Machine-learning estimates, not calculations

{"compound": "antiferrodistortive strontium titanium oxide", "system": "fluorine–boron defect pair (F_i–B_Sr)", "method": "estimated hybrid DFT (HSE06)", "binding energy (positive if they attract) (B_Sr(+1) + F_i(+1) → B_Sr–F_i(+2)) [eV]": 0.67}
{"compound": "zinc-blende indium(III) phosphide", "system": "oxygen–beryllium defect pair (O_P–Be_In)", "method": "ML-hybrid DFT (HSE06)", "binding energy (positive if they attract) (between neutral defects) [eV]": 1.85}
{"compound": "ZB gallium(III) arsenide", "system": "hydrogen–hydrogen defect pair (H_i–H_i)", "method": "ML-hybrid DFT (HSE06)", "binding energy (positive if they attract) (H_i(-1) + H_i(+1) → H_i–H_i(0)) [eV]": 1.89}
{"compound": "monoclinic hafnium dioxide", "space_group": "No. 14", "system": "scandium–phosphorus defect pair (Sc_Hf–P_Hf)", "method": "ML-estimated hybrid DFT (HSE06)", "binding energy (positive if they attract) (between neutral defects) [eV]": 4.1}
{"compound": "bixbyite indium sesquioxide", "system": "tin–copper defect pair (Sn_In–Cu_In)", "method": "ML-hybrid DFT (HSE06)", "binding energy (positive if they attract) (Cu_In(-1) + Sn_In(+1) → Cu_In–Sn_In(0)) [eV]": 0.48}
{"compound": "molybdenite (molybdenum(IV) sulfide)", "space_group": "No. 194", "system": "copper–beryllium defect pair (Cu_i–Be_i)", "method": "ML-hybrid DFT (HSE06)", "binding energy (positive if they attract) (Be_i(0) + Cu_i(+1) → Be_i–Cu_i(+1)) [eV]": 0.91}
{"compound": "baddeleyite (zirconium oxide)", "system": "copper–indium defect pair (Cu_i–In_Zr)", "method": "estimated hybrid DFT (HSE06)", "binding energy (positive if they attract) (In_Zr(-1) + Cu_i(+2) → In_Zr–Cu_i(+1)) [eV]": 0.72}
{"compound": "rutile stannic oxide", "system": "hydrogen–potassium defect pair (H_i–K_Sn)", "method": "ML-hybrid DFT (HSE06)", "binding energy (positive if they attract) (K_Sn(0) + H_i(+1) → K_Sn–H_i(+1)) [eV]": 0.96}
{"compound": "Cu2O (dicopper oxide)", "space_group": "No. 224", "system": "fluorine–copper defect pair (F_O–Cu_O)", "method": "estimated hybrid DFT (HSE06)", "binding energy (positive if they attract) (Fermi level at the valence band's top) [eV]": -0.32}
{"compound": "h-BN", "space_group": "P63/mmc", "system": "F on N's site next to Sr on B's site", "method": "ML-estimated hybrid DFT (HSE06)", "binding energy (positive if they attract) (F_N(-1) + Sr_B(-1) → F_N–Sr_B(-2)) [eV]": 3.46}
{"compound": "beta-gallia", "space_group": "No. 12", "system": "fluorine–sodium defect pair (F_i–Na_Ga)", "method": "ML-predicted hybrid DFT (HSE06)", "binding energy (positive if they attract) (Na_Ga(-1) + F_i(0) → Na_Ga–F_i(-1)) [eV]": 1.33}
{"compound": "wurtzite GaN", "space_group": "P63mc", "system": "C on Ga's site next to Si on N's site", "method": "ML-estimated hybrid DFT (HSE06)", "binding energy (positive if they attract) (between neutral defects) [eV]": 4.22}